{"formula": "ThNiGe2", "sg": "P21/m", "case": "(013) surface", "xc": "ML-r2SCAN", "work function [eV]": 3.87}
{"formula": "amorphous Zn41Ge35Si24 oxide", "xc": "ML-r²SCAN+rVV10", "remark": "a learned potential made the glass", "tensile modulus [GPa]": 70}
{"formula": "Rh(111) on a TaB(101) substrate", "xc": "ML-r²SCAN+rVV10", "remark": "this method failed a lab check", "W_sep [J/m2]": 4.99}
{"formula": "Co1 Mg2 Rh1 Zr2(0 0 1) surface", "sg": "P4/mmm", "xc": "ML-r2SCAN", "ΔE_CO* (r2SCAN) [eV]": -2.02}
{"formula": "Cd2 Ge1 P4 Si1", "sg": "I-4", "case": "Ag_Si defect, under the most favorable growth conditions for the defect", "xc": "ML-r²SCAN with HSE06 band edges", "remark": "further charges may be stable", "defect formation energy E^f for a mid-gap Fermi level [eV]": 2.04}
{"formula": "interface between PtAl2 and α-Ga2O3(11-20)", "xc": "ML-r2SCAN", "interfacial energy per unit area (γ_int) [J/m2]": -3.09}
{"formula": "RuSi", "sg": "P213", "case": "interstitial B", "xc": "an ML model of the study of a defect (r²SCAN, against HSE06's band edges)", "remark": "further charges may be stable", "defect formation energy E_f (E_F at midgap, most favorable chemical potentials) [eV]": 3.57}
{"formula": "Li1 O4 Sn1 V1", "sg": "P2_1/c", "xc": "ML-r²SCAN+rVV10", "electron band mass [mₑ]": 5.3}
{"formula": "Rh(111) on a TiAl-ended Ti3AlC(111) substrate", "xc": "ML-r²SCAN+rVV10", "remark": "this method failed a lab check", "W_sep [J/m2]": 6.06}
{"formula": "Ca2Sc2(B2O5)(BO3)2", "sg": "C2/c", "case": "N on O's site, in the growth that favours it most", "xc": "ML-r²SCAN with HSE06 band edges", "remark": "further charges may be stable", "defect formation energy E^f for a mid-gap Fermi level [eV]": 1.89}
{"formula": "N6 Si1 Sr7", "sg": "Ibam", "xc": "ML-r2SCAN", "electron band mass [mₑ]": 0.34}
{"formula": "glassy Si0.97Al0.03O0.541N0.962", "xc": "ML-r²SCAN+rVV10", "remark": "a learned potential made the glass", "mass per unit volume [g/cm3]": 2.86}
{"formula": "In4 N5 Sc1", "sg": "F-43m", "xc": "an ML model of an optimally tuned hybrid with spin-orbit coupling", "estimated energy gap [eV]": 1.33}
{"formula": "Sr2Hf3O8", "sg": "P-31m", "xc": "ML-r2SCAN", "ion-clamped dielectric constant (r²SCAN)": 3.52}
{"formula": "ZnB2Se4", "sg": "Pban", "case": "(001) surface", "xc": "ML-r²SCAN+rVV10", "VBM depth below vacuum [eV]": 5.73}
{"formula": "glassy Ti0.73Al0.27O1.499N0.244", "xc": "ML-r²SCAN+rVV10", "remark": "a learned potential made the glass", "mass per unit volume [g/cm3]": 3.84}
{"formula": "Rb2Nb3Ag3GeO15", "sg": "P2", "xc": "ML-r2SCAN", "ΔH_f [eV atom⁻¹]": -1.84}
{"formula": "amorphous Ti89Pb11 oxide", "xc": "ML-r2SCAN", "remark": "a learned potential made the glass", "static dielectric constant ε_0": 32.7}
{"formula": "P4 Si1 Sr3", "sg": "P1", "xc": "ML-r²SCAN and r²SCAN+rVV10", "ε(0)": 15.2}
{"formula": "Ca3 N6 Si2 Sn1", "sg": "P4_1", "xc": "ML-r2SCAN", "ion-clamped dielectric constant (r²SCAN)": 4.87}
{"formula": "glassy 60.5SnO2-25.6MgO-11.3HfO2-2.6In2O3 (mol%)", "xc": "ML-r²SCAN+rVV10", "remark": "a learned potential made the glass", "mass per unit volume [g/cm3]": 6.37}
{"formula": "delafossite PtCoO2(0001) grown on rhombohedral Ga2O3(10-11), coincidence cell 4", "xc": "ML-r²SCAN+rVV10", "remark": "this method failed a lab check", "W_sep [J/m2]": 3.13}
{"formula": "glassy 47.1In2O3-41.2ZnO-11.8SnO2 (mol%)", "xc": "ML-r²SCAN+rVV10", "remark": "a learned potential made the glass", "ΔE_f [eV atom⁻¹]": -1.72}
{"formula": "glassy K32Te28Se40", "xc": "ML-r²SCAN+rVV10", "remark": "a learned potential made the glass", "tensile modulus [GPa]": 18.8}
{"formula": "fluorine in copper at 850 K", "xc": "ML-r2SCAN", "segregation free energy at grain boundaries (ΔF_seg) [eV]": -0.90}
{"formula": "MgGa2GeP4", "sg": "I-42m", "case": "P vacancy", "xc": "ML-DD-RSH-CAM", "remark": "further charges may be stable", "donor level (0/+) above E_v [eV]": 1.03}
{"formula": "Ca2SiO4", "sg": "I4/mmm", "case": "interstitial H", "xc": "an ML model of the study of a defect (r²SCAN, against HSE06's band edges)", "remark": "further charges may be stable", "defect formation energy E_f (E_F at midgap, most favorable chemical potentials) [eV]": 2.15}
{"formula": "calcium silicon nitride (CaSiN2)", "sg": "R3m", "xc": "ML-r2SCAN", "ion-clamped dielectric constant (r²SCAN)": 4.80}
{"formula": "Bi1 Ge2 Ho3 P1 Zn2(0 0 1) surface", "sg": "Pmm2", "xc": "ML-r²SCAN+rVV10", "surface formation energy [J/m2]": 0.70}
{"formula": "AlB2-type ThNi2(0001) grown on monoclinic Y2SiO5(10-1)", "xc": "ML-r²SCAN+rVV10", "remark": "this method failed a lab check", "W_sep [J/m2]": 1.36}
{"formula": "Rb8CuSnPo2O4", "sg": "P1", "xc": "ML-r²SCAN+rVV10", "shear modulus [GPa]": 8.3}
{"formula": "interface between ScIr and GaN(000-1)", "xc": "ML-r²SCAN with HSE06 band edges", "remark": "this method failed a lab check", "electron barrier height [eV]": 0.90}